Estimates, from a fitted model

Columns: ML-estimated c-axis lattice constant [Å]; ML-estimated modulus of elasticity [GPa]; ML-estimated volume per atom V₀ [Å³]
Ba2ClN (R-3m): 25.02 54 27.5
Nb2In0.37Al0.63C (P6_3/mmc): 17.49 267 14.86
PrAgGe (P-62m): 4.254 119 22.1
Li0.98Na0.02OH (P4/nmm): 4.796 36.1 9.07
MgTi2CuO6 (R-3): 14.51 212 10.30
La0.8Ce0.2H0.92I2 (P6_3/mmc): 13.20 35.1 31.4
Ho3BMoO9 (P63): 5.65 149 11.97
Bi5Os12 (R3): 8.90 179 17.60
Zr2O2CN2 (P-3m1): 8.98 117 12.43
SbBr2 (P6/mmm): 10.17 18.8 33.5
KSmFeC6N6 (P-31c): 10.24 35.6 18.35
I2P0.72Ir5Re1.2Si0.8 (P4/mbm): 6.65 134 18.51
Ba2MgO3F (I4/mmm): 16.45 106 16.25
Co5Ge0.9P0.1B2 (I4/mcm): 9.21 221 9.75
NaYK2F6 (I4/m): 9.17 51 16.28
Hg2CS3Cl2 (P4/mbm): 8.65 20.8 24.3